- Ta (111)/1L ZrSe2: ML-r2SCAN+rVV10 ideal work of separation (unrelaxed) 2.25 J/m2
- TiSe2/1L InSe: ML-r2SCAN+rVV10 ideal work of separation (unrelaxed) 0.24 J/m2
- Ru (10-11)/1L InSe: ML-r2SCAN+rVV10 ideal work of separation (unrelaxed) 3.56 J/m2
- Ru (11-20)/1L arsenene: ML-r2SCAN+rVV10 ideal work of separation (unrelaxed) 4.71 J/m2
- monolayer arsenene on TaC(100): ML-r2SCAN+rVV10 ideal work of separation (unrelaxed) 0.93 J/m2
- Ti2CCl2/1L MoTe2: ML-r2SCAN+rVV10 ideal work of separation (unrelaxed) 0.27 J/m2
- Ni (110)/1L ZrNCl: ML-r2SCAN+rVV10 ideal work of separation (unrelaxed) 0.72 J/m2
- HfSiS/1L GeS: ML-r2SCAN+rVV10 ideal work of separation (unrelaxed) 0.32 J/m2
- NbS2/1L GaSe: ML-r2SCAN+rVV10 ideal work of separation (unrelaxed) 0.27 J/m2
- monolayer GaSe on Ag(100): ML-r2SCAN+rVV10 ideal work of separation (unrelaxed) 0.52 J/m2
- Ni (111)/1L PtSe2: ML-r2SCAN+rVV10 ideal work of separation (unrelaxed) 1.63 J/m2
- CoSi2 (111)/1L GaTe: ML-r2SCAN+rVV10 ideal work of separation (unrelaxed) 0.33 J/m2